Estimates only: a machine-learned model predicted what each named method would give, and no value below is a calculation or measurement. Some random noise has been added.

For an interface between Pt (fcc) and Si(111) containing substitutional N on the Si site (remark: an idealized interface), the ML-estimated r2SCAN segregation energy (best interface site versus semiconductor bulk, negative values favour pile-up) is -1.8 eV.
Turning to germanium containing substitutional Ba and one vanadium atom in place of a host Ge atom as nearest neighbours, the ML-estimated HSE06 binding energy (drop in energy from two distant neutral defects to one neutral pair) amounts to 2.5 eV.
At the ML-estimated HSE06 level, the defect-pair binding energy for an extra Sc atom between lattice sites as a nearest neighbour of the Bi_O substitutional defect in bixbyite In2O3 (remark: all defects neutral) is 0.9 eV.
In ML-estimated r2SCAN, the bulk-to-interface segregation energy associated with interstitial Mo at the interface of PtSn (relaxed from COD 1539840) on Si(111) (remark: an idealized interface) is -1.57 eV.
The ML-estimated r2SCAN+rVV10 number for the relaxed film-substrate work of separation of an interface holding 6.6 atoms of F per square nanometre between Cr(110) and LaScO3(100) (orthorhombic perovskite structure) (remark: this method failed a lab check: a work of adhesion's change between two substrates) is 1.8 J/m².
The ML-estimated r2SCAN prediction for the interfacial work of separation of the Ta(110)/Nb2O5(111) (B-type pentoxide structure) boundary decorated with Zr at 3.0 atoms per nm² (remark: not checked against measurements) is about 2.0 J/m2.
For the SnV complex in germanium after capturing interstitial Ti, the trap binding energy (last interstitial only, all species neutral, positive if trapped) expected from ML-estimated HSE06 is 2.34 eV.
For a system consisting of a single Na interstitial at the interface of Ge(110) with an overlayer of PtSi (MnP type) (remark: an idealized interface), the ML-estimated r2SCAN interface segregation energy (lowest-energy interface site minus semiconductor bulk site) is -0.9 eV.
Checked the ML-estimated r2SCAN impurity-modified work of separation for the Cr(110)/NbN(110) (rock salt structure) interface with 7.3e14 atoms/cm² of Si (remark: not checked against measurements) and got about 2.8 J/m2.
The energy of segregation (dopant at the optimal interface site minus dopant in the semiconductor) for the Zn-on-Si substitution at the junction of Ru (hcp) and Si(110) (remark: an idealized interface), according to ML-estimated r2SCAN, is -1.5 eV.
